Every entry in this file is a machine-learned estimate of what the listed functional would return, not a calculated or measured result. Some random noise has been added.

The ML-estimated r2SCAN+rVV10 prediction for the interfacial work of separation of the Ga(010)/FeSi-type CoSi(001) junction incorporating 1.3e15 Cr atoms per square centimetre (remark: this method has passed no lab check, and failed one on pairs that react) is 3.8 J/m2.
The table lists the ML-estimated r2SCAN+rVV10 relaxed work of separation (impurity left on the energetically preferred surface) for Sr-ended orthorhombic perovskite-type SrHfO3(101) coated with RuAl(110), with 6.0e14 atoms/cm² of Si at the boundary (remark: this method failed a lab check: a work of adhesion's change between two substrates) as about 2.0 J/m2.
The ML-estimated HSE06 data give the pair binding energy (energy of the isolated neutral defects minus that of the neutral pair) for an extra B atom between lattice sites captured by a vacancy on the O sublattice in Cu2O as about 1.3 eV.
This section concerns Se occupying one Si site as a nearest neighbour of Ag at an interstitial site in SiGe, ordered as zinc blende (the real alloy is random), whose neutral-state binding energy in ML-estimated HSE06 is 0.4 eV.
For the Ta_i defect added to a vacancy whose nearest neighbours include four Se in silicon, we find the ML-estimated HSE06 incremental binding energy (separate cluster and interstitial minus the combined complex, all neutral) to be 0.8 eV.
According to ML-estimated HSE06, the binding energy (drop in energy from two distant neutral defects to one neutral pair) for the nearest-neighbour pair of a single Sn atom replacing Si and Na substituting for Si in ZrSiO4 (I41/amd) equals about 0.7 eV.
Turning to an overlayer of Pt(001) on Li-ended γ-LiAlO2-type LiAlO2(101) with O at an areal density of 4.8 nm^-2 at the buried interface (remark: this method failed a lab check: a work of adhesion's change between two substrates), the ML-estimated r2SCAN+rVV10 interfacial work of separation amounts to 1.1 J/m².
System: ZnWO4(010) (wolframite structure) covered first with 5.5e14 atoms/cm² of N and then with Sn(100) (remark: not checked against measurements); functional: ML-estimated r2SCAN; relaxed work of separation (impurity left on the energetically preferred surface): 0.37 J/m².
We report the ML-estimated HSE06 pair binding energy (energy of the isolated neutral defects minus that of the neutral pair) for Be occupying one Ge site paired with a single W interstitial at nearest-neighbour distance in GeO2 (P3121) as 6.7 eV.
Q: What is the ML-estimated HSE06 pair stabilization energy (energy saved by combining two neutral defects into a neutral complex) for ZnS (F-43m) containing a vacancy on the Zn sublattice and Mg at a site normally held by Zn as nearest neighbours? A: 0.3 eV.
For a layer of AgMg(110) on a substrate of α-MoB-type MoB(112) with 2.6 atoms/nm² of Cl sandwiched between them (remark: not checked against measurements), we find the ML-estimated r2SCAN work of separation (relaxed, with the impurity staying on whichever surface gives the lower energy) to be about 1.3 J/m².
